Estimated by a model fitted to DFT

When Fm-3m Co2MnGa(110) on P4/nmm CaHCl(001) is calculated with ML-predicted r2SCAN+rVV10 (remark: this method failed a lab check: work of separation), the work of separation is 0.41 J m-2.
We ran ML-predicted r2SCAN+rVV10 on the cubic NdHg(110)/cubic SrTiO3(110) interface (remark: this method failed a lab check: work of separation) and found that its work of separation is 1.97 J m-2.
When the orthorhombic ZrSi(111)/cubic ZrN(100) interface is calculated with ML-predicted r2SCAN+rVV10, the work of separation is 2.14 J m-2.
When the tetragonal CaGeN2(001)/orthorhombic Sb2Se3(100) interface is calculated with ML-predicted r2SCAN+rVV10, the work of separation is 0.92 J m-2.
We ran ML-predicted r2SCAN+rVV10 on the cubic Co2FeAl(110)/tetragonal Ba2Nb5O9(001) interface and found that its work of separation is 1.73 J m-2.
We ran ML-predicted r2SCAN+rVV10 on the orthorhombic SrHfO3(001)/cubic LiAlSi(110) interface and found that its work of separation is 1.88 J m-2.
We ran ML-predicted r2SCAN+rVV10 on Pnma Ir2Si(010) on I4/mmm MoSi2(101) and found that its work of separation is 4.16 J m-2.
When the cubic Cu(111)/orthorhombic ScGe2(010) interface is calculated with ML-predicted r2SCAN+rVV10, the work of separation is 2.74 J m-2.
When the cubic SrTe(100)/orthorhombic Ca2Si(001) interface is calculated with ML-predicted r2SCAN+rVV10, the work of separation is 0.64 J m-2.
We ran ML-predicted r2SCAN+rVV10 on P63/mmc V2GaC(0001) on I41/amd Sn(110) and found that its work of separation is 3.13 J m-2.
When the cubic ScS(100)/HfO2(100) (Pca2_1) interface is calculated with ML-predicted r2SCAN+rVV10 (remark: this method failed a lab check: work of separation), the work of separation is 1.73 J m-2.
We ran ML-predicted r2SCAN+rVV10 on P4/mbm V3B2(110) on Cmc21 Bi2SiO5(100) (remark: this method failed a lab check: work of separation) and found that its work of separation is 4.84 J m-2.
We ran ML-predicted r2SCAN+rVV10 on the cubic FeNi3(110)/W(110) (Pm-3n) interface and found that its work of separation is 5.04 J m-2.
When the cubic SrF2(110)/orthorhombic LiC(101) interface is calculated with ML-predicted r2SCAN+rVV10, the work of separation is 0.62 J m-2.
We ran ML-predicted r2SCAN+rVV10 on the cubic Bi2Ir2O7(110)/cubic TbMg(110) interface and found that its work of separation is 4.67 J m-2.
We ran ML-predicted r2SCAN+rVV10 on the hexagonal Zr(10-11)/cubic Rb2Se(111) interface (remark: this method failed a lab check: work of separation) and found that its work of separation is 0.64 J m-2.